Estimated by a model fitted to DFT

Within ML-predicted hybrid DFT (HSE06), a germanium atom occupying a silicon lattice site adjacent to a germanium atom occupying a carbon lattice site in 4H-silicon carbide is found to have a pairing energy (positive means attraction) for E_F at the CBM of -0.1 eV.

B(i) diffusion in hafnium oxide (HfO2) (space group P2_1/c) (monoclinic, singly negative) was studied in surrogate DFT (r2SCAN), where its migration barrier equals 1.88 eV.